| crystal | space group | method | surface energy [J/m²] |
|---|---|---|---|
| Co<sub>10</sub>Mo<sub>4</sub>Sc<sub>4</sub>TiZr (10-11) | R-3m, rhombohedral | ML-r2SCAN | 2.39 |
| Ir<sub>6</sub>La<sub>4</sub>O<sub>19</sub> (110) | I23, cubic | ML-r2SCAN | 1.40 |